These calculated values have been blurred a little, so none is exact.

Within the approximate hybrid DFT (HSE06) approximation, the energy barrier for three-dimensional migration for Si_i diffusion in tetragonal STO (I4/mcm, tetragonal, net charge +4) takes the value 1.9 eV.
Q: What is the approximate DFT (r2SCAN) ΔE_seg (In0.25Ga0.75As bulk → interface) for the copper interstitial at the interface between In0.25Ga0.75As and the GaAs(001) substrate (0.78 x 10^14 cm^-2)? A: about 0.1 eV.
Applied to Cl migration by the interstitial mechanism in Si2N2O (Cmc21, orthorhombic, charge -1), approximate DFT (r2SCAN) gives the migration energy barrier along the [0 0 1] direction as 0.24 eV.
In approximate DFT (r2SCAN), the activation energy of diffusion associated with vacancy-mediated germanium diffusion on the titanium sublattice in hexagonal titanium (P63/mmc, hcp) is 3.3 eV.
Within the approximate DFT (r2SCAN) approximation, the three-dimensional diffusion barrier (upper limit) for Ca_i diffusion in trigonal silica (P3221, α-quartz, doubly positive) takes the value 1.15 eV.
Our approximate r2SCAN+rVV10 with HSE06 band edges estimate of the CBO (film − the substrate) for CeO2(110) (Fm-3m)/BaTiO3(010) (Amm2) is about 0.0 eV.
The approximate hybrid DFT (HSE06) number for the complex binding energy (isolated defects minus complex) for neutral pair from neutral constituents of a fluorine atom occupying an oxygen lattice site neighboring a germanium atom occupying an indium lattice site in bixbyite indium(III) oxide is -0.5 eV.
For S_i diffusion in orthorhombic disilicon dinitride oxide (Cmc21, orthorhombic, doubly negative), approximate DFT (r2SCAN) gives the migration energy barrier along the [0 0 1] direction as 0.8 eV.
Using approximate DFT (r2SCAN), we find that the VBO (In0.25Ga0.75As − GaAs) for the interface of In0.25Ga0.75As on GaAs(001) is -0.1 eV.
Approximate r2SCAN (VASP, on a learned potential's structure, cutoff ev: 450, mesh ang: 32, semicore: True) puts the energy of segregation per defect for the Ru (11-24) grain boundary (structure 2) with C at interstitial site 3 at -0.93 eV.
